Machine-learning estimates, not calculations

{"compound": "cubic NdTe(100)/tetragonal WB(001) interface", "method": "ML-predicted r2SCAN+rVV10", "work of separation per unit area [J m⁻²]": 2.02}
{"compound": "Cmcm CsCuO(100) on Fm-3m SrF2(111)", "method": "ML-predicted r2SCAN+rVV10", "work of separation per unit area [J m⁻²]": 0.39}
{"compound": "Ru(0001)–B-terminated W₂B(001) interface", "method": "ML-predicted r2SCAN+rVV10", "remark": "this method has passed no lab check, and failed one on pairs that react", "interface separation energy [J m⁻²]": 4.98}
{"compound": "cubic NdZn(110)/hexagonal Ni₃N(112̄1) interface", "method": "ML-predicted r2SCAN+rVV10", "work of separation per unit area [J m⁻²]": 3.32}
{"compound": "hexagonal Ru₇B₃(101̄0)/cubic Ra(110) interface", "method": "ML-predicted r2SCAN+rVV10", "work of separation per unit area [J m⁻²]": 2.39}
{"compound": "orthorhombic Zn₂SnO₄(010) [spinel (110)]/monoclinic BaBiO₃(111) interface", "method": "ML-predicted r2SCAN+rVV10", "work of separation per unit area [J m⁻²]": 1.7}
{"compound": "orthorhombic ScGe(111)/cubic DyH₂(110) interface", "method": "ML-predicted r2SCAN+rVV10", "work of separation per unit area [J m⁻²]": 1.44}
{"compound": "In(101) on TiSi2(001) (C49 structure)", "method": "ML-predicted r2SCAN+rVV10", "remark": "this method has passed no lab check, and failed one on pairs that react", "interface separation energy [J m⁻²]": 1.45}
{"compound": "trigonal TiSe₂(0001)/hexagonal TaSi₂(0001) interface", "method": "ML-predicted r2SCAN+rVV10", "work of separation per unit area [J m⁻²]": 1.04}
{"compound": "cubic LaMg₂(100)/hexagonal Ta₃AlC₂(0001) interface", "method": "ML-predicted r2SCAN+rVV10", "work of separation per unit area [J m⁻²]": 2.76}
{"compound": "tetragonal TiAlN₂(001) [rock salt (100)]/hexagonal Lu(101̄0) interface", "method": "ML-predicted r2SCAN+rVV10", "work of separation per unit area [J m⁻²]": 2.53}
{"compound": "tetragonal BaNb₇O₉(001)/orthorhombic YGe(001) interface", "method": "ML-predicted r2SCAN+rVV10", "work of separation per unit area [J m⁻²]": 1.5}
{"compound": "rhombohedral LaCuO₃(011̄2)/orthorhombic ScGe(010) interface", "method": "ML-predicted r2SCAN+rVV10", "work of separation per unit area [J m⁻²]": 6.06}
{"compound": "tetragonal Zn₃P₂(001)/cubic BaZrO₃(100) interface", "method": "ML-predicted r2SCAN+rVV10", "work of separation per unit area [J m⁻²]": 0.97}
{"compound": "cubic TiN(100)/cubic VTc(110) interface", "method": "ML-predicted r2SCAN+rVV10", "work of separation per unit area [J m⁻²]": 2.67}
{"compound": "hexagonal WN(0001)/tetragonal NbGa₃(101) interface", "method": "ML-predicted r2SCAN+rVV10", "work of separation per unit area [J m⁻²]": 4.61}